All results below come from a machine-learned surrogate that estimates what the named method would give; none is a calculation or measurement. Some random noise has been added.

Entry for TiAl-terminated Ti₃AlN(111) coated with Nb(110), with Cl at an areal density of 13.1 nm^-2 at the boundary (remark: not checked against measurements): surrogate r2SCAN interfacial work of separation = about 2.07 J m-2.
The value we adopt for the surrogate r2SCAN interfacial segregation energy of one Pd atom in an interstitial position in the interfacial region of YH₂/Si(001) (remark: an idealized interface) is about -1.3 eV.
The neutral-interstitial binding energy obtained with surrogate HSE06 for the defect in Ge made by adding the Ag interstitial to the dopant-decorated vacancy Bi3V is 1.4 eV.
For a Zn–Sb defect pair (Zn_i–Sb_Te) in cadmium(II) telluride, the surrogate HSE06 association energy (energy cost of separating the pair) for neutral defects is 1.6 eV.
Within surrogate HSE06, the association energy for neutral pair from neutral constituents (positive if bound) for the N–C complex (N_i–C_i) in zinc-blende Si0.5Ge0.5 (alloy in an ordered configuration) comes to 2.2 eV.
Entry for a vacancy whose nearest neighbours include two Mg and two Zn in diamond-cubic Ge (remark: all defects neutral): surrogate HSE06 overall binding energy = 3.8 eV.
The predicted relaxed separation energy per unit area for the Pb(111)/RuB₂(110) interface after the addition of 10.0 atoms/nm² of H (remark: not checked against measurements), using surrogate r2SCAN, is 0.4 J m-2.
At the surrogate r2SCAN+rVV10 level, the relaxed work of adhesion for the interface between Pt(001) and TeO₂(101) containing 5.4 S atoms per square nanometre (remark: this method failed a lab check: a work of adhesion's change between two substrates) is about 0.4 J m-2.
In surrogate HSE06, the binding energy Eb (neutral defects, > 0 is attractive) associated with the bismuth-bismuth pair (Bi_Ge–Bi_Ge) in α-Ge is about -0.02 eV.
